Machine-learning estimates, not calculations

| Crystal | Symmetry | Case | Functional | Remark | Result |
|---|---|---|---|---|---|
| monoclinic ZrO2 | - | W on the Zr site beside In replacing a Zr atom | ML-predicted HSE06 | shallow levels aren't counted | +2/+1 level relative to the VBM 0.25 eV |
| HfO2 | Pca21 | La on Hf's site next to W on Hf's site | ML-predicted HSE06 | shallow levels aren't counted | -2/-4 charge-state transition energy above the VBM 5.22 eV |
| 4H-SiC | - | Cl in place of one C atom next to a N atom occupying a C site | ML-estimated HSE06 | shallow levels aren't counted | thermodynamic +2/+1 level above the valence band 2.17 eV |
| zinc-blende InP | - | extra Ni atom between lattice sites immediately neighbouring the Mg-on-In substitution | surrogate HSE06 | shallow levels aren't counted | transition level above valence band (0/-1) 0.77 eV |
| tetragonal rutile SnO2 | - | Na_Sn substitution paired with Ta replacing a Sn atom | ML-estimated HSE06 | shallow levels aren't counted | position of the -1/-2 level above the VBM 1.3 eV |
| hafnon, HfSiO4 | - | Cl at an O site paired with Na in place of one Hf atom | ML-HSE06 | shallow levels aren't counted | -2/-4 thermodynamic level (from VBM) 7.08 eV |
| CuAu-I ordered InGaAs2 | P-4m2 | titanium in place of one gallium atom beside iron replacing an indium atom, an ordered alloy | ML-estimated HSE06 | shallow levels aren't counted | (+1/0) level measured from the valence band maximum 0.12 eV |
| zinc-blende GaAs | F-43m | La_Ga-N_i complex | ML-HSE06 | shallow levels aren't counted | position of the 0/-1 level above the VBM 0.67 eV |